Surrogate-model predictions

When ε-GaSe(0001)/hexagonal CaAgAs(10-10) is calculated with ML-r²SCAN+rVV10, the work of separation W_sep is 0.4 J m⁻². We ran ML-r²SCAN+rVV10 on fcc platinum(110)/orthorhombic calcium orthostannate (101) (remark: this method failed a lab check: work of separation) and found that its work of separation W_sep is 1.7 J m⁻². When zirconium(0001) on a corundum-type alumina(11−20) substrate is calculated with ML-r²SCAN+rVV10 (remark: this method failed a lab check: a work of adhesion's change between two substrates), the work of separation W_sep is 2.3 J m⁻². When I41/amd Sn(110) on Fd-3m LuIr2(110) is calculated with ML-r²SCAN+rVV10, the work of separation W_sep is 3.3 J m⁻². We ran ML-r²SCAN+rVV10 on L12 NbRh₃(110)/rock-salt terbium arsenide (100) and found that its work of separation W_sep is 2.8 J m⁻². We ran ML-r²SCAN+rVV10 on pyrite-type palladium diarsenide (100)/cubic holmium monotelluride (100) and found that its work of separation W_sep is 1.6 J m⁻². We ran ML-r²SCAN+rVV10 on Pt₃Sn(111) on a tetragonal zirconia-type hafnium oxide (101) substrate (remark: this method failed a lab check: a work of adhesion's change between two substrates) and found that its work of separation W_sep is 0.9 J m⁻². When rock-salt indium monotelluride (100)/monoclinic hafnium tritelluride (001) is calculated with ML-r²SCAN+rVV10, the work of separation W_sep is 0.4 J m⁻². When cubic iridium(110)/hexagonal indium nitride (10-10) is calculated with ML-r²SCAN+rVV10 (remark: this method failed a lab check: work of separation), the work of separation W_sep is 2.9 J m⁻². When cubic SrTl(110)/orthorhombic silver sulfate (001) is calculated with ML-r²SCAN+rVV10 (remark: this method failed a lab check: work of separation), the work of separation W_sep is 1.6 J m⁻². When cubic MgAg(110)/tetragonal AlInAs₂(100) [zincblende (110)] is calculated with ML-r²SCAN+rVV10 (remark: this method failed a lab check: work of separation), the work of separation W_sep is 1.3 J m⁻². When A15 Nb₃Te(111)/hexagonal thulium(10-11) is calculated with ML-r²SCAN+rVV10, the work of separation W_sep is 3 J m⁻². We ran ML-r²SCAN+rVV10 on rhombohedral RbLaSe₂(11-20)/trigonal Li₂CeP₂(10-11) and found that its work of separation W_sep is 0.7 J m⁻². When hafnium(0001) on a tantalum pentoxide (110) substrate is calculated with ML-r²SCAN+rVV10 (remark: this method failed a lab check: a work of adhesion's change between two substrates), the work of separation W_sep is 2.5 J m⁻². We ran ML-r²SCAN+rVV10 on Pnma IrSi(101) on F-43m ScNiBi(110) (remark: this method failed a lab check: work of separation) and found that its work of separation W_sep is 2.5 J m⁻². When molybdenum(110) on a zirconium monosilicide (111) substrate is calculated with ML-r²SCAN+rVV10 (remark: this method has passed no lab check, and failed one on pairs that react), the work of separation W_sep is 4.2 J m⁻². When trigonal Sb₂Te(0001)/rhombohedral RbNdO₂(0001) is calculated with ML-r²SCAN+rVV10 (remark: this method failed a lab check: work of separation), the work of separation W_sep is 0.3 J m⁻². When orthorhombic barium metasilicate (001)/orthorhombic LaOS(110) is calculated with ML-r²SCAN+rVV10, the work of separation W_sep is 0.7 J m⁻². When F-43m ZnS(110) on C2/m SrBi2O4(100) is calculated with ML-r²SCAN+rVV10, the work of separation W_sep is 0.3 J m⁻². We ran ML-r²SCAN+rVV10 on cubic trimolybdenum silicide (110)/tetragonal manganese(II) fluoride (100) (remark: this method failed a lab check: work of separation) and found that its work of separation W_sep is 1.6 J m⁻². When monoclinic arsenic telluride (201)/tetragonal copper gallium sulfide (101) is calculated with ML-r²SCAN+rVV10, the work of separation W_sep is 0.3 J m⁻². We ran ML-r²SCAN+rVV10 on Pm-3m Ca3SnO(110) on Fm-3m Rb2PtCl6(110) and found that its work of separation W_sep is 1.5 J m⁻². We ran ML-r²SCAN+rVV10 on P42/mnm MoO2(100) on P4/mmm TiAl(101) and found that its work of separation W_sep is 3.5 J m⁻². We ran ML-r²SCAN+rVV10 on cubic thallium bromide (110)/orthorhombic Sr₃As₄(010) and found that its work of separation W_sep is 0.8 J m⁻².